Surrogate-model predictions

ML-r2SCAN+rVV10 predicts that cubic BaF₂(110) on top of orthorhombic Sr₂In₂O₅(100) has a work of interfacial separation of 1.4 J/m².
ML-r2SCAN+rVV10 predicts that Zn(0001) on a corundum-type Ga₂O₃(11−20) substrate (remark: this method failed a lab check: a work of adhesion's change between two substrates) has a work of separation (WoS) of 0.7 J/m².
ML-r2SCAN+rVV10 predicts that hexagonal PtSn(10-11) on top of hexagonal YSi₂(10-10) has a work of interfacial separation of 2.7 J/m².
ML-r2SCAN+rVV10 gives orthorhombic Sr₃Sn₂O₇(100) on top of cubic CsPbBr₃(110) a work of interfacial separation of 0.4 J/m².
ML-r2SCAN+rVV10 gives hexagonal MnSb(10-11) on top of tetragonal Nb₃B₂(100) a work of interfacial separation of 3.3 J/m².
ML-r2SCAN+rVV10 gives hexagonal LaGa₂(10-12) on top of cubic GeTe(110) (remark: this method failed a lab check: work of separation) a work of interfacial separation of 1.6 J/m².
ML-r2SCAN+rVV10 gives Pm-3n V3Si(110) on Pm-3m TlCl(110) (remark: this method failed a lab check: work of separation) a work of interfacial separation of 1.6 J/m².
ML-r2SCAN+rVV10 gives hexagonal NbSi₂(0001) on top of rhombohedral InSe(0001) (remark: this method failed a lab check: work of separation) a work of interfacial separation of 0.7 J/m².
ML-r2SCAN+rVV10 predicts that tetragonal ZnSnSb₂(110) on top of tetragonal AgAlTe₂(110) has a work of interfacial separation of 1 J/m².
ML-r2SCAN+rVV10 predicts that Pnma Ir2Si(100) on P4/mmm MnAl(001) has a work of interfacial separation of 4.7 J/m².
ML-r2SCAN+rVV10 predicts that hexagonal Pm(0001) on top of hexagonal Al₅C₃N(0001) (remark: this method failed a lab check: work of separation) has a work of interfacial separation of 1.8 J/m².
ML-r2SCAN+rVV10 predicts that Fd-3m LaNi2(100) on P2/c InTaO4(110) (remark: this method failed a lab check: work of separation) has a work of interfacial separation of 3 J/m².
ML-r2SCAN+rVV10 gives Pnma K2SO4(100) on P63/mmc BN(0001) a work of interfacial separation of 0.2 J/m².
ML-r2SCAN+rVV10 gives Cmcm ScSi(111) on Pm-3m LaAlO3(110) (remark: this method failed a lab check: work of separation) a work of interfacial separation of 1.5 J/m².
ML-r2SCAN+rVV10 predicts that cubic InP(100) on top of rhombohedral NaInSe₂(10-14) has a work of interfacial separation of 0.8 J/m².
ML-r2SCAN+rVV10 gives hexagonal Mg(0001) on top of monoclinic GaTe(20-1) (remark: this method failed a lab check: work of separation) a work of interfacial separation of 0.3 J/m².